Estimated by a model fitted to DFT

According to surrogate r2SCAN+rVV10, tetragonal Nb3Si2(110)/tetragonal MoSi2(101) has a work of separation of 4.1 J/m².
According to surrogate r2SCAN+rVV10, orthorhombic Ni2Ge(100)/orthorhombic ZnAs(001) (remark: this method failed a lab check: work of separation) has a work of separation of 1.6 J/m².
According to surrogate r2SCAN+rVV10, a Bi(0001) coating on aluminium diboride-structured MgB2(10−11) (remark: this method has passed no lab check, and failed one on pairs that react) has a work of separation of 0.9 J/m².
At the surrogate r2SCAN+rVV10 level, Pm-3m PaIr3(100) on F-43m InSb(100) (remark: this method failed a lab check: work of separation) shows a work of separation of 3.3 J/m².
At the surrogate r2SCAN+rVV10 level, tetragonal MoO2(001)/cubic CsPbCl3(100) (remark: this method failed a lab check: work of separation) shows a work of separation of 1 J/m².
At the surrogate r2SCAN+rVV10 level, cubic SrMg(100)/orthorhombic CaNb2O4(100) (remark: this method failed a lab check: work of separation) shows a work of separation of 1.2 J/m².
According to surrogate r2SCAN+rVV10, cubic Cu(110)/tetragonal In(001) has a work of separation of 2.3 J/m².
According to surrogate r2SCAN+rVV10, hexagonal Ti(10-10)/cubic HfN(100) has a work of separation of 3.6 J/m².
According to surrogate r2SCAN+rVV10, orthorhombic SrCO3(101)/tetragonal LiOH(001) has a work of separation of 0.4 J/m².
At the surrogate r2SCAN+rVV10 level, R-3m UO2F2(0001) on I41/amd LuVO4(100) shows a work of separation of 0.3 J/m².
At the surrogate r2SCAN+rVV10 level, cubic Pd(111)/hexagonal MnTe(10-12) (remark: this method failed a lab check: work of separation) shows a work of separation of 2.2 J/m².
According to surrogate r2SCAN+rVV10, Fd-3m MgCu2(110) on Pm-3n Mo3Si(110) has a work of separation of 4.8 J/m².